compound, symmetry, case, functional, remark, result
TaAl3 on AlN(000-1), -, -, ML-r²SCAN with HSE06 band edges, this method failed a lab check, electron barrier 1.7 eV
Sr(111)/LiF(110) interface, -, -, ML-r²SCAN+rVV10 with HSE06 band edges, -, electron barrier 4.0 eV
In0.25Ga0.75Sb/GaSb on GaSb(110), -, -, ML-HSE06 + spin-orbit coupling, this method failed a lab check, hole barrier from the first layer into the second 0.1 eV
Hf₂MoC₂, No. 12, "neutral carbon vacancy defect, C-rich", ML-r²SCAN, -, defect formation energy 2.0 eV